Rb₂TaSCl₅ (I4mm, tetragonal) by ML-r2SCAN+rVV10 → m* of holes parallel to the (001) plane 2.6 m0
ScHfPdRh (F4̄3m, cubic) by ML-r2SCAN meta-GGA → reflectance (λ = 550 nm) 40 %
Ca₄Ag₂N (I4₁/amd, tetragonal) by ML-r2SCAN meta-GGA → N(E_F) 0.45 per eV per atom
Zr₇PdO₁₆ (P3̄m1, trigonal) by ML-r2SCAN meta-GGA → m*_pol (electron) 7 m0
Cu2CdSnTe4 (I-42m), W on Cd's site, in the growth that favours it most by ML-r2SCAN+rVV10 with HSE06 band edges (remark: further charges may be stable) → formation energy E_f of the defect with charge -1 for a Fermi level at the top of the valence band 3.3 eV
In0.5625Al0.4375As0.0625P0.9375/AlSb on InAs(001) by ML-HSE06 + SOC → predicted band gap of the second layer 1.4 eV
Cs₂Rb₃Hf₃OF₁₅ (P1̄, triclinic) by ML-r2SCAN meta-GGA → bulk/shear modulus ratio 2.0
In3GaSn8N4 (P-4m2) by ML-r2SCAN+rVV10 → ε_2 at 3 eV excluding the intraband (Drude) term 15
MnCoNi₂ (P4/mmm, tetragonal) by ML-r2SCAN meta-GGA → root-mean-square Fermi velocity 5.6 ×10⁵ m/s
Tl₂MnCs₂Cl₆ (C2/m, monoclinic) by ML-r2SCAN+U+rVV10 shifted to the HSE06 gap → direct contribution to the absorption coefficient at 589 nm 0 per μm
AlZr4N2O (P-6m2) by ML-r2SCAN meta-GGA → v_l 7.2 km/s
Co₄(ReO₆)(ReO₃) (P3̄, trigonal) by ML-r2SCAN+U+rVV10 → max. atomic moment 2.6 Bohr magnetons
AlGa₂Fe₃N₆ (P3m1, trigonal) by ML-r2SCAN meta-GGA → polaron-renormalized hole effective mass 1.9 m0
ZrVNi (Imma, orthorhombic) by ML-r2SCAN meta-GGA → reflectance (λ = 550 nm) 59 %
KTl₂InF₆ (R3̄, rhombohedral) by ML-r2SCAN meta-GGA → r2SCAN gap without SOC 4.8 eV
Ba₂YZrP₄ (P2/m, monoclinic) by ML-r2SCAN meta-GGA → stiffness matrix element C33 106 GPa